tetragonal Li₃Mg₄Y in P4/mmm / ML-r2SCAN / universal anisotropy index A^U 4
DyH₂ (111) (Fm-3m) contact to CaNb₂O₆ (110) (Pbcn) / ML-r2SCAN+rVV10 with HSE06 band edges (remark: this method failed a lab check; 4f levels left out) / hole Schottky barrier 4.7 eV
AcAgTiO4 in P4/nmm / ML-GW (G0W0 from r2SCAN) / estimated E_gap with SO coupling 3.1 eV
monoclinic Ge₅N₂Na₂Si₃ in P2₁ / ML-r2SCAN shifted to the HSE06 gap / direct absorption onset at α = 10 μm⁻¹ 2.5 eV
Ag6NiSn2 in Fm-3m / ML-r2SCAN / volume 18 A^3/atom
hexagonal Cu₂Ga₇Pt₁₂ in P-6 / ML-r2SCAN / −Re(ε)/Im(ε) at a wavelength of 633 nm 0.2
cubic As₂Ba₆PSb in I-43m / ML-r2SCAN and r2SCAN+rVV10 / vibrational part of the static dielectric constant 11
tetragonal Ba₂Ir₄Si₃Ta in P-4m2 / ML-r2SCAN / spectral extent of optical hyperbolicity 0.00 eV
tetragonal As₆Ba₅Ni₅Ru₅Sn₄ in I-4m2 / ML-r2SCAN / ω_p,max 3.2 eV
orthorhombic SrAl₂O₄ (strontium monoaluminate) in Pnma, at T = 300 K / ML-r2SCAN / median heat-carrier speed 4.4 km s⁻¹
monoclinic Al₆Au₉Pd₁₃SiTi in C2/m / ML-r2SCAN / total density of states (TDOS) at E_F 0.34 per eV per atom
Hf3Pt4Bi4 in I-42m / ML-DD-r2SCANH with spin-orbit coupling / E_g^dir − E_g (DD-r2SCANH) 0.13 eV
Pnma Pt3Ge2(100) on P-3m1 La2O3(01-11) / ML-r2SCAN+rVV10 / d_min (film–substrate) 1.9 Å
LaV3O9 in P21/m / ML-r2SCAN / elastic stiffness C12 45 GPa
monoclinic BiCs₄FrHg₂I₇ in C2/c / ML-r2SCAN+rVV10 / volume 50 A^3/atom
Sc7AsSe5 in Cmcm, (130) surface / ML-r2SCAN / azimuthally averaged tensile surface stress 1.6 N/m